According to ML-DFT (r2SCAN), the BaNpO$_4$Rb(107) surface (I4mm) has an E$_{vac}$ − E$_{VBM}$ of 2.8 eV. At the ML-hybrid DFT (HSE06) level, interstitial Mn in MnIn2O4 (Fd-3m) (remark: further charges may be stable) shows a (+/0) level relative to the valence band maximum of 2.4 eV. At the ML-r2SCAN+rVV10 level, the Au (111)/CaO (110) interface (remark: this method failed a lab check) shows a W$_{sep}$ of 1.3 J m-2. According to ML-DFT (r2SCAN), Ba3GaSn3 (C2/m) has an estimated bandgap energy of 0.0 eV. At the ML-r2SCAN with HSE06 band edges level, the point defect Cr$_{\mathrm{Li}}$ in H$_3$LiO$_5$S (Pna2$_1$) (in the growth that favours it most) (remark: further charges may be stable) shows a formation energy ΔE$_f$ with the Fermi level at the center of the bandgap of 2.8 eV. At the ML-hybrid DFT (HSE06) level, C$_{12}$H$_9$IN$_2$ (P$\bar{1}$) shows an estimated bandgap energy of 3.3 eV. At the ML-r2SCAN+rVV10 level, Ir$_2$Te$_2$Y$_5$ (Cmce) shows a plasma frequency ω$_p$ of 1.7 eV. According to ML-DFT (r2SCAN), Ba$_2$Ga$_2$Pd (R$\bar{3}$m) has a plasma frequency ω$_p$ of 3.1 eV. At the ML-DFT (r2SCAN) level, the Li$_2$Pd(110) surface (Fd$\bar{3}$m) shows a work function Φ of 3.0 eV. At the ML-r2SCAN+rVV10 with HSE06 band edges level, the TiSi2(021) (Cmcm)/RbLaS2(0001) (R-3m) interface (remark: this method failed a lab check) shows an n-type Schottky barrier of 3.1 eV. According to ML-DFT (r2SCAN), Cu$_3$Sr$_3$Zn (C2/m) has a plasma frequency ω$_p$ of 3.0 eV. According to ML-DFT (r2SCAN), GaInO$_4$Zr (Imm2) (temperature: 300) has an average lattice thermal conductivity κ$_L$ at room temperature without isotope scattering (Boltzmann transport equation, r2SCAN) of 4 W/mK. At the ML-r2SCAN+rVV10 level, GdN$_4$NbSi (P2$_1$/c) (temperature: 300) shows an average lattice thermal conductivity κ$_L$ at room temperature without isotope scattering (Boltzmann transport equation, r2SCAN) of 5 W/mK. According to ML-DFT (r2SCAN), C$_3$La$_2$Mo$_2$ (C2/m) has a compression modulus of 139 GPa. At the ML-DD-RSH-CAM level, Eu on Hf's site in Y2Hf2O5Se2 (I4/mmm) (remark: further charges may be stable) shows a (0/−) level relative to the valence band maximum of 0.5 eV. According to ML-DFT (r2SCAN), Cu$_2$PdY$_2$ (P4/mbm) has an estimated bandgap energy of 0.0 eV.